# Predictions of a model fitted to DFT

- rhombohedral Cs3Ir2H9 (space group No. 167), (11-20) facet, from the bulk band edges: ML-r²SCAN+rVV10 ionization energy 3.7 eV
- tetragonal BaMgSe2 (space group No. 109), (100) facet, from the bulk band edges: ML-r2SCAN meta-GGA ionization energy 5.0 eV
- rhombohedral Tl6SeO6 (space group No. 148), (11-20) facet, from the bulk band edges: ML-HSE06 hybrid DFT ionization energy 5.1 eV
- tetragonal ErAgTe2 (space group No. 113), (105) facet, from the bulk band edges: ML-r²SCAN+rVV10 (remark: 4f levels left out) ionization energy 5.1 eV
- monoclinic Hf3ZrO8 (space group No. 14), (10-3) facet, from the bulk band edges: ML-r2SCAN meta-GGA ionization energy 7.3 eV
- monoclinic KLiU2S4 (space group No. 5), (021) facet, from the bulk band edges: ML-r2SCAN meta-GGA ionization energy 3.1 eV
- trigonal CdGaAsSe (space group No. 156), (11-21) facet, from the bulk band edges: ML-r2SCAN meta-GGA ionization energy 5.4 eV
- orthorhombic Rb5GeSb3 (space group No. 62), (110) facet, from the bulk band edges: ML-r²SCAN+rVV10 ionization energy 2.8 eV